Approximate values from a learned model for possibly hypothetical materials (not first-principles results)

With ML-r2SCAN meta-GGA, we obtain for H3 Pt1 Sr1 (C2/c, no. 15) a conduction-band effective mass of 0.52 m0. With ML-r2SCAN with HSE06 band edges, we obtain for ZrB12 on a ZnO (10-10) substrate (remark: this method failed a lab check) a barrier height ΦBn of -0.28 eV. With ML-r2SCAN meta-GGA, we obtain for the C1 La4 Pt1 Se2(0001) surface (R-3m, no. 166) an electron work function of 4.12 eV. With ML-r2SCAN meta-GGA, we obtain for the Co1 Se5(112) surface (P4/mmm, no. 123) an electron work function of 5.05 eV. With ML-r2SCAN+rVV10 with HSE06 band edges, we obtain for Ba(110) on ThO2(111) (fluorite structure) a barrier height ΦBn of 1.00 eV. With ML-r2SCAN meta-GGA, we obtain for the (001) surface of Fe2RhNi (P2/m) a surface energy per unit area of 2.22 J/m2. Calculations on a vacancy on the cerium sublattice (VCe) in pyrochlore lanthanum cerate (at the defect's most favorable μ limit) with ML-r2SCAN with HSE06 band edges (remark: further charges may be stable) yield a defect formation enthalpy with the Fermi energy at midgap of 5.02 eV. Calculations on a-Ta0.94Y0.06Ox with ML-r2SCAN meta-GGA (remark: a learned potential made the glass) yield a static dielectric constant ε0 of 19.1. Calculations on Sn1 W3 (I4/mmm, no. 139) with ML-r2SCAN meta-GGA yield a ħω_p of 4.80 eV. Calculations on ML MoSi2N4 on an IrO2 (110) electrode with ML-r2SCAN+rVV10 with HSE06 band edges (remark: this method failed a lab check) yield a barrier height ΦBn of 1.63 eV. With ML-rev-vdW-DF2, we obtain for the Bi3 Sb2 Te4(0001) surface (P-3m1, no. 164) a surface energy per unit area of 0.16 J/m2. With ML-r2SCAN+rVV10, we obtain for the In (101)–LaInO3 (010) interface (remark: this method failed a lab check) a work of separation of 1.86 J/m2. Calculations on P-3m1 HfS2(0001) on C2/c CaGa4O7(20-1), fit 2 with ML-r2SCAN+rVV10 with HSE06 band edges yield a valence band lineup (HfS2 measured from CaGa4O7) of 0.28 eV. With ML-r2SCAN meta-GGA, we obtain for Cd2 Hg4 P6 Se6 Sr9 (P-1, no. 2) a formation enthalpy of -1.33 eV atom⁻¹. With ML-r2SCAN meta-GGA, we obtain for a pair of B_N and N_B antisite defects in B1 N3 Ti4 (Pm-3m, no. 221) (charge: 0) a swap energy ΔE_swap for two nearby atoms of 1.02 eV. Calculations on Br8 K2 Sn4 Te1 (I4/m, no. 87) with ML-HSEsol yield a high-frequency relative permittivity of 4.68. With ML-r2SCAN meta-GGA, we obtain for Au2 Ni2 Sc1 Ti1 (P-4m2, no. 115) a bulk modulus B of 154 GPa. Calculations on Si2N2O (010) on top of CaF2 (111) with ML-r2SCAN+rVV10 with HSE06 band edges yield a valence band lineup (Si2N2O measured from CaF2) of 3.71 eV. Calculations on Ge2 Mg2 Nb8 Pt1 Sc1 (P4/nmm, no. 129) with ML-r2SCAN meta-GGA yield a ħω_p of 3.52 eV. Calculations on the W (110)–TaB (111) interface with ML-r2SCAN+rVV10 (remark: this method failed a lab check) yield a work of separation of 5.49 J/m2. Calculations on the Cu3 In4 O24 V6(001) surface (P-1, no. 2) with ML-r2SCAN+U yield an E_vac − E_VBM of 7.37 eV. Calculations on a neutral vacancy on the arsenic sublattice (VAs) in As3 Ca3 Si1 (R-3, no. 148) (As-rich growth conditions) with ML-r2SCAN meta-GGA yield a ΔEf of 3.04 eV. Calculations on a-Si0.55Al0.28Mg0.17Ox with ML-r2SCAN meta-GGA (remark: a learned potential made the glass) yield an energy of formation per atom of -2.97 eV atom⁻¹. Calculations on an iron-for-copper substitution (FeCu) in Ca1 Cu2 O4 (I41/a, no. 88) with ML-r2SCAN with HSE06 band edges (remark: further charges may be stable) yield a transition level ε(0/1+) measured from the VBM of 1.66 eV.